Approximate values from a learned model for real and hypothetical materials (not simulated directly).

Pm-3m RuAl(100) on I-42m Cu2HgSiTe4(001)
functional: ML-r2SCAN+rVV10 with HSE06 band edges
remark: this method failed a lab check
φBn: 0.26 eV

cubic Co2FeAl (110) contact to orthorhombic Sr2Nb2O7 (010)
functional: ML-r2SCAN+rVV10 with HSE06 band edges
remark: this method failed a lab check
φBn: 0.00 eV

tetragonal PdHg (111) contact to cubic SrTiO3 (110)
functional: ML-r2SCAN+rVV10 with HSE06 band edges
remark: this method failed a lab check
φBn: 0.34 eV

P-3m1 PtTe2(0001) on Cmcm InPO4(010)
functional: ML-r2SCAN+rVV10 with HSE06 band edges
remark: this method failed a lab check
φBn: 0.71 eV

cubic Ni3Si (100) contact to orthorhombic MgTi2O5 (001)
functional: ML-r2SCAN+rVV10 with HSE06 band edges
remark: this method failed a lab check
φBn: 0.95 eV

cubic Cu (111) contact to triclinic Te3SeO8 (001)
functional: ML-r2SCAN+rVV10 with HSE06 band edges
remark: this method failed a lab check
φBn: 1.06 eV

orthorhombic IrGe (011) contact to orthorhombic Si2N2O (100)
functional: ML-r2SCAN+rVV10 with HSE06 band edges
remark: this method failed a lab check
φBn: 4.35 eV

orthorhombic Ni2Si (101) contact to cubic InSb (110)
functional: ML-r2SCAN+rVV10 with HSE06 band edges
remark: this method failed a lab check
φBn: -0.27 eV

P6/mmm ThNi2(0001) on C2/m AlWO4(20-1)
functional: ML-r2SCAN+rVV10 with HSE06 band edges
remark: this method failed a lab check
φBn: 0.28 eV

cubic HfN (100) contact to cubic GaAs (111)B
functional: ML-r2SCAN+rVV10 with HSE06 band edges
remark: this method failed a lab check
φBn: 0.70 eV

orthorhombic NiGe (001) contact to tetragonal Sr3Ti2O7 (001)
functional: ML-r2SCAN+rVV10 with HSE06 band edges
remark: this method failed a lab check
φBn: 0.24 eV

cubic Na (100) contact to tetragonal Ba3In2O6 (001)
functional: ML-r2SCAN+rVV10 with HSE06 band edges
remark: this method failed a lab check
φBn: -0.40 eV

cubic Au (111) contact to rhombohedral RbNdSe2 (0001)
functional: ML-r2SCAN+rVV10 with HSE06 band edges
remark: this method failed a lab check; 4f levels left out
φBn: 2.50 eV

Cmcm CaAg(010) on P-3m1 ZrSe2(0001)
functional: ML-r2SCAN+rVV10 with HSE06 band edges
remark: this method failed a lab check
φBn: 0.18 eV

tetragonal Nb5Se4 (100) contact to orthorhombic InS (100)
functional: ML-r2SCAN+rVV10 with HSE06 band edges
remark: this method failed a lab check
φBn: -0.05 eV

cubic YSe (100) contact to monoclinic ScTaO4 (110), coincidence cell 2
functional: ML-r2SCAN+rVV10 with HSE06 band edges
remark: this method failed a lab check
φBn: 0.72 eV

Fm-3m YSe(100) on P-1 HfZrO4(110) [baddeleyite (110)]
functional: ML-r2SCAN+rVV10 with HSE06 band edges
remark: this method failed a lab check
φBn: 0.62 eV

tetragonal Ti5Si4 (001) contact to rhombohedral LaAlO3 (01-12), coincidence cell 3
functional: ML-r2SCAN+rVV10 with HSE06 band edges
remark: this method failed a lab check
φBn: 1.88 eV

I4/mcm Pt3Ge(112) on Fm-3m Mg2Si(110)
functional: ML-r2SCAN+rVV10 with HSE06 band edges
remark: this method failed a lab check
φBn: 0.24 eV

orthorhombic BaPd (010) contact to tetragonal MgF2 (100)
functional: ML-r2SCAN+rVV10 with HSE06 band edges
remark: this method failed a lab check
φBn: 1.10 eV

Pm-3m MgAu(110) on F-43m BeS(110)
functional: ML-r2SCAN+rVV10 with HSE06 band edges
remark: this method failed a lab check
φBn: 1.54 eV

P63/mmc Hf(0001) on C2/c BiVO4(010)
functional: ML-r2SCAN+rVV10 with HSE06 band edges
remark: this method failed a lab check
φBn: 0.27 eV

tetragonal NbAs (103) contact to cubic AlAs (110)
functional: ML-r2SCAN+rVV10 with HSE06 band edges
remark: this method failed a lab check
φBn: 0.87 eV

cubic PdCu3 (100) contact to monoclinic Cu2SnS3 (010)
functional: ML-r2SCAN+rVV10 with HSE06 band edges
remark: this method failed a lab check
φBn: -0.08 eV

orthorhombic Zr2Se (010) contact to tetragonal Bi2O2Se (112)
functional: ML-r2SCAN+rVV10 with HSE06 band edges
remark: this method failed a lab check
φBn: -0.57 eV

R-3m Bi(0001) on I41/amd GdVO4(100)
functional: ML-r2SCAN+rVV10 with HSE06 band edges
remark: this method failed a lab check; 4f levels left out
φBn: 0.41 eV

cubic ScNi2 (111) contact to rhombohedral NiCl2 (0001)
functional: ML-r2SCAN+rVV10 with HSE06 band edges
remark: this method failed a lab check
φBn: 1.17 eV

tetragonal Mo5Si3 (100) contact to orthorhombic Ca3VN3 (010), coincidence cell 2
functional: ML-r2SCAN+rVV10 with HSE06 band edges
remark: this method failed a lab check
φBn: 0.71 eV

cubic Co2MnSi (111) contact to HgAl2Ge2 (0001) (P-3m1)
functional: ML-r2SCAN+rVV10 with HSE06 band edges
remark: this method failed a lab check
φBn: 0.33 eV

P63/mmc Ti(10-11) on P-3m1 La2O3(01-11)
functional: ML-r2SCAN+rVV10 with HSE06 band edges
remark: this method failed a lab check
φBn: 0.92 eV

hexagonal Co (0001) contact to tetragonal SnF4 (001)
functional: ML-r2SCAN+rVV10 with HSE06 band edges
remark: this method failed a lab check
φBn: 0.07 eV

Imm2 Cu2SnTe3(010) on Cmc21 Mg2PN3(100)
functional: ML-r2SCAN+rVV10 with HSE06 band edges
remark: this method failed a lab check
φBn: 3.99 eV